Surrogate-model predictions

the hexagonal LaCu2(10-11)/trigonal SrZn2As2(0001) interface was studied in estimated r²SCAN+rVV10 (remark: this method failed a lab check: work of separation), where its separation work equals 1.7 J m⁻². the tetragonal Fe2B(001)/cubic Cu(111) interface was studied in estimated r²SCAN+rVV10, where its separation work equals 3.7 J m⁻². I-42d CuInSe2(110) on Fm-3m Li2S(110) was studied in estimated r²SCAN+rVV10, where its separation work equals 1 J m⁻². Au(111)/ZrSi2(001) (C49 structure) was studied in estimated r²SCAN+rVV10 (remark: this method has passed no lab check, and failed one on pairs that react), where its ideal work of separation (W_sep) equals 2.5 J m⁻². the orthorhombic BiInO3(010)/cubic Ag3PO4(110) interface was studied in estimated r²SCAN+rVV10, where its separation work equals 1 J m⁻². Within estimated r²SCAN+rVV10, the cubic Al(111)/tetragonal FePd(001) interface is found to have a separation work of 3.7 J m⁻². Within estimated r²SCAN+rVV10, the cubic ZrRu(110)/tetragonal WB(001) interface is found to have a separation work of 4.9 J m⁻². Within estimated r²SCAN+rVV10, C2/m NbAs2(001) on I4/mmm NbGa3(101) is found to have a separation work of 2.6 J m⁻². Fm-3m Pb(100) on Pm-3n W(100) was studied in estimated r²SCAN+rVV10, where its separation work equals 2.6 J m⁻². the hexagonal Ru(0001)/tetragonal RbAlF4(100) interface was studied in estimated r²SCAN+rVV10 (remark: this method failed a lab check: work of separation), where its separation work equals 0.5 J m⁻². the cubic Au(111)/hexagonal MoC(10-10) interface was studied in estimated r²SCAN+rVV10, where its separation work equals 2.4 J m⁻². Within estimated r²SCAN+rVV10, P2/c ScNbO4(110) on Pnma Ba3GeO(010) is found to have a separation work of 1.4 J m⁻². the cubic BaO(100)/tetragonal BaSrTi2O6(110) [perovskite (100)] interface was studied in estimated r²SCAN+rVV10, where its separation work equals 3 J m⁻². Within estimated r²SCAN+rVV10, the hexagonal Cd(10-10)/hexagonal FeSn(10-10) interface is found to have a separation work of 1.5 J m⁻². Within estimated r²SCAN+rVV10, the orthorhombic ScSi(010)/hexagonal AlTi4N3(0001) interface is found to have a separation work of 2.9 J m⁻². the cubic Lu2Sn2O7(110)/orthorhombic ScAlO3(100) interface was studied in estimated r²SCAN+rVV10, where its separation work equals 1.5 J m⁻². Within estimated r²SCAN+rVV10, Y(0001)/MgSiN2(100) (β-NaFeO2 structure) (remark: this method failed its lab check) is found to have an ideal work of separation (W_sep) of 2.5 J m⁻². Within estimated r²SCAN+rVV10, the cubic NiAl(110)/cubic Cu3NbS4(110) interface (remark: this method failed a lab check: work of separation) is found to have a separation work of 1.1 J m⁻². Within estimated r²SCAN+rVV10, Ru(0001) on La-ended La2SiO5(010) (X1 oxyorthosilicate structure) (remark: this method failed a lab check: a work of adhesion's change between two substrates) is found to have an ideal work of separation (W_sep) of 1.1 J m⁻². Within estimated r²SCAN+rVV10, Fm-3m Pd(100) on Cmcm CrB(021) is found to have a separation work of 5.9 J m⁻². Within estimated r²SCAN+rVV10, the monoclinic Ni3Sn4(20-1)/cubic Co2MnSi(111) interface is found to have a separation work of 3.5 J m⁻². Within estimated r²SCAN+rVV10, the orthorhombic Co2Si(100)/hexagonal LaGa2(0001) interface is found to have a separation work of 3.3 J m⁻². Within estimated r²SCAN+rVV10, P4/mbm Mo3B2(100) on Pm-3m ScPt(110) is found to have a separation work of 3.6 J m⁻². the cubic YH2(111)/monoclinic Ba2TiO4(001) interface was studied in estimated r²SCAN+rVV10 (remark: this method failed a lab check: work of separation), where its separation work equals 0.7 J m⁻².